CaCdTe2 (P4/nmm) / ML-HSE06+D3 / predicted band gap: 1.40 eV
NiZnGe (F-43m) / ML-r²SCAN / K_0: 124 GPa